# ML estimates (not first-principles results)

formula & space group & functional & bulk elastic modulus [GPa] \\
\hline
ScAl$_{2}$ & Fm-3m, cubic & ML-r2SCAN meta-GGA & 86 \\
Al$_{21}$Ga$_{2}$Cu$_{7}$Sb$_{14}$S$_{17}$ & Pmc2$_{1}$, orthorhombic & ML-r2SCAN meta-GGA & 62 \\
Lu$_{3}$ZrC$_{4}$ & Cmmm, orthorhombic & ML-r2SCAN meta-GGA & 166 \\
TaRhPtCu & Imm2, orthorhombic & ML-r2SCAN meta-GGA & 250 \\
Sr$_{5}$CaSe$_{6}$ & C2/m, monoclinic & ML-r2SCAN+rVV10 & 48 \\
ordered YTe$_{0.75}$Se$_{0.25}$ & Cmmm, orthorhombic & ML-r2SCAN+rVV10 & 69 \\
RaZnCu$_{3}$O$_{5}$ & P2/c, monoclinic & ML-r2SCAN+rVV10 & 95 \\
Sr$_{3}$YAg$_{12}$Ge$_{4}$ & P4/nmm, tetragonal & ML-r2SCAN meta-GGA & 71 \\
MgNiAu$_{2}$ & I4/mmm, tetragonal & ML-r2SCAN meta-GGA & 134 \\
Zr$_{10}$Al$_{2}$AsS$_{5}$ & P-62m, hexagonal & ML-r2SCAN meta-GGA & 130 \\
Mn$_{8}$BeGa$_{15}$ & P1, triclinic & ML-r2SCAN meta-GGA & 79 \\
Zr$_{2}$Ti$_{7}$Ga$_{2}$IrPt$_{9}$ & P-62m, hexagonal & ML-r2SCAN meta-GGA & 199 \\